intermetallic Zr2TaIn (P4/mmm) was studied in ML-r2SCAN+rVV10, where its shear modulus G equals 47.2 GPa. K2Ca2Ag24Pt7Au7 (P-6) was studied in ML-DFT-r2SCAN, where its shear modulus G equals 28.8 GPa. La4In2SnGe (R3) was studied in ML-DFT-r2SCAN, where its shear modulus G equals 22.9 GPa. Within ML-DFT-r2SCAN, PdHf8Sb4Te8 (R-3m) is found to have a shear modulus G of 27.9 GPa. Ba4Fe6Bi2PbCl2O17 (P-1) was studied in ML-DFT-r2SCAN, where its shear modulus G equals 27.7 GPa. Within ML-r2SCAN+rVV10, AgHgInSe3 (silver mercury indium selenide) (I-42d) is found to have a shear modulus G of 12.4 GPa. Within ML-r2SCAN+rVV10, BiInSe2 (bismuth indium selenide) (P-3) is found to have a shear modulus G of 12.6 GPa. Within ML-DFT-r2SCAN, BaLuMgAsO6 (P-1) is found to have a shear modulus G of 79 GPa. Within ML-DFT-r2SCAN, Np5Se4 (neptunium selenide) (R-3m) is found to have a shear modulus G of 32.8 GPa. Sc3Be9RuC6 (Immm) was studied in ML-DFT-r2SCAN, where its shear modulus G equals 171 GPa. Within ML-DFT-r2SCAN, intermetallic Y3Al6Zn27Ni2 (F-43m) is found to have a shear modulus G of 59 GPa. Within ML-DFT-r2SCAN, Ca2Cu(PO4)2 (P-1) is found to have a shear modulus G of 33.6 GPa.